amorphous Ni56Al44 oxynitride with 70% N was studied in ML-r2SCAN+rVV10 (remark: a learned potential made the glass), where its energy of formation equals -1.09 eV/atom. Within ML-HSE06, La3Ga5O12 (Ia-3d) is found to have an estimated E_gap of 4.83 eV. CdGa6GeSb8 (F-43m, No. 216) was studied in ML-r²SCAN, where its G-modulus equals 29.2 GPa. amorphous Al38Si37Y25 oxynitride with 20% N was studied in ML-HSE06 (remark: a learned potential made the glass), where its estimated band gap including tail states equals 4.55 eV. Within ML-r2SCAN with HSE06 band edges, Zr3Au on CdS(000-1) (remark: this method failed a lab check) is found to have an n-type barrier height of 0.20 eV. Gd6ZnMo3O16 (P4/m, No. 83) was studied in ML-r²SCAN, where its G-modulus equals 68 GPa. Y4Pt4Ga (C2/m, No. 12) was studied in ML-r²SCAN, where its G-modulus equals 30.4 GPa. Within ML-HSE06 on a learned potential's paths, Ge migration by the interstitial mechanism in GeSb4Te7 (P-3m1) (charge: 2, path: the easiest) is found to have a migration barrier Em of 0.86 eV. AgPrO2 (P21/m, No. 11) was studied in ML-HSE06, where its electronic dielectric constant equals 4.34. Within ML-r2SCAN+rVV10, Zn0.45Ge0.26Ga0.25Al0.04O1.405 glass (remark: a learned potential made the glass) is found to have an elastic modulus (E) of 89 GPa. BiInTeO6 (P-31c, No. 163) was studied in ML-r²SCAN (remark: without LO-TO splitting), where its highest-frequency Γ mode without LO–TO splitting equals 683 cm⁻¹. Within an ML model of a learned potential, As18Ge45S28Sb9 glass is found to have a density of 4.35 g/cc. PbI2 monolayer/Pd(110) was studied in ML-r2SCAN+rVV10 with HSE06 band edges (remark: this method failed a lab check), where its n-type barrier height equals 0.88 eV. KLa(CO3)2 (C2/c, No. 15) was studied in ML-r²SCAN, where its effective mass of electrons equals 3.9 m_e. Within ML-r2SCAN and HSE06, Ir2MnSe4 (Fd-3m, No. 227) is found to have an electronic dielectric constant of 11.0. Within ML-r²SCAN, La6MnBi2 (P-62m) is found to have a ρ(300 K) of 177 uOhm cm. SnO monolayer/Sc(0001) was studied in ML-r2SCAN+rVV10, where its unrelaxed W_sep equals 1.45 J m-2. Within ML-r²SCAN, ZrPd6Ni (F-43m, No. 216) is found to have a ρ(300 K) of 22.7 uOhm cm. Within ML-r2SCAN+rVV10, an orthorhombic Y4C5(100)/trigonal CaI2(0001) junction (remark: this method failed a lab check) is found to have an ideal work of separation of 0.32 J m-2. Within ML-r2SCAN+rVV10, non-crystalline Bi55In27Sn18 (remark: a learned potential made the glass) is found to have a density of 7.59 g/cc. A neutral Sb vacancy in Hf3Ti32Sb8MoN24 (P4mm) (Sb-rich) was studied in ML-r²SCAN, where its formation energy E_f equals 0.32 eV. Within ML-r2SCAN with HSE06 band edges, Si_V in RbVO(P2O7) (P21/c, No. 14) (remark: further charges may be stable) is found to have an acceptor ionization energy (0/-) of 2.37 eV. Within ML-r2SCAN+rVV10, Si3Hg2S5 (P41212, No. 92) is found to have a total (electronic + ionic) dielectric constant of 10.7. amorphous SiO2/HfO2 with a mixed-oxide dipole layer (50% Ra, 50% Rb) was studied in ML-r²SCAN (remark: a learned potential made the glass; this method failed a lab check; the HfO2 is largely crystalline), where its threshold voltage shift ΔVth equals -1.767 V.